These calculated values have been blurred a little, so none is exact.

For diffusion of the C_{O}-V_{O} complex in Al2O3 (aluminium oxide) (R-3c, corundum, q = -2) (remark: At the highest saddle the closed shell isn't the lowest electronic state), we find the approximate r²SCAN energy at the top of the highest solute-atom jump to be 3.43 eV.
The energy at the top of the highest solute-atom jump obtained with approximate HSE06 for diffusion of the Ca_{In}-V_{In} complex in InP (indium(III) phosphide) (F-43m, zinc-blende, q = -4) (remark: The guest and the vacancy have formal charges of one sign, so they may repel, and be kept together only by the definition) is 0.8 eV.
The approximate HSE06 energy at the top of the highest solute-atom jump for diffusion of the Te_{As}-V_{As} complex in AlAs (aluminum arsenide) (F-43m, zinc-blende, q = +2) (remark: The guest and the vacancy have formal charges of one sign, so they may repel, and be kept together only by the definition) is about 2.8 eV.
Applied to diffusion of the P_{As}-V_{As} complex in AlAs (aluminum arsenide) (F-43m, zinc-blende, q = +1) (remark: The lowest form's or the saddle's largest moves, in the smaller cell and then in HSE06, add up to over 0.8 Å, so HSE06's value is less sure), approximate HSE06 gives the energy at the top of the highest solute-atom jump as about 2.7 eV.
Question: For diffusion of the Cl_{O}-V_{O} complex in Al2O3 (aluminium oxide) (C2/m, θ-phase, q = +3), what is the energy at the top of the highest solute-atom jump in approximate HSE06? Answer: about 1.75 eV.
The approximate r²SCAN result for the energy at the top of the highest solute-atom jump of diffusion of the Cu_{Zn}-V_{Zn} complex in ZnS (zinc(II) sulfide) (F-43m, zinc-blende, q = -2, unpaired electrons: 1) is 0.84 eV.
Our approximate r²SCAN estimate of the energy at the top of the highest solute-atom jump for diffusion of the Mg_{Hf}-V_{Hf} complex in HfO2 (hafnium dioxide) (P2_1/c, monoclinic, q = -6) (remark: The guest and the vacancy have formal charges of one sign, so they may repel, and be kept together only by the definition) is about 2.0 eV.
In the approximate r²SCAN description of diffusion of the Hf_{Sc}-V_{Sc} complex in Sc2O3 (scandium(III) oxide) (Ia-3, bixbyite, q = -2), the energy at the top of the highest solute-atom jump is about 3.30 eV.
For a system consisting of diffusion of the Ni_{Zn}-V_{Zn} complex in ZnS (zinc(II) sulfide) (F-43m, zinc-blende, q = -2, unpaired electrons: 2), the approximate r²SCAN energy at the top of the highest solute-atom jump is 0.94 eV.
For the energy at the top of the highest solute-atom jump for N migration by the vacancy mechanism in Y2O3 (Ia-3, bixbyite, on O's site, paired with a vacancy of O, charge +1), the approximate r²SCAN value is about 1.09 eV.
Within the approximate r²SCAN approximation, the energy at the top of the highest solute-atom jump for diffusion of the Ga_{Si}-V_{Si} complex in SiC (silicon carbide) (P6_3mc, 4H, q = -2, unpaired electrons: 3) (remark: The lowest form has the vacancy as far from the guest as the definition allows, so they may repel, and be kept together only by the definition; At the lowest form or the saddle a carrier is only weakly bound, and spreads over much of the supercell; If the spin changes on the way, to 1 unpaired electrons, the barrier in r2SCAN could be as low as 3.64 eV; If the spin changes on the way, to 1 unpaired electrons, the barrier in HSE06 could be as low as 3.52 eV) takes the value 3.1 eV.
